ML estimates for real and hypothetical materials (not simulated directly).

Q: What does ML-r²SCAN+rVV10 give for C8H7SO2 (space group P2_1, no. 4)?
A: The theoretical density is 1.53 g/cc.

Task: estimate the ML-r2SCAN result for Na5EuTaP4 (space group Cc, no. 9) (at a temperature of 300 K).
Answer: isochoric volumetric heat capacity 1.59 MJ/(m³ K)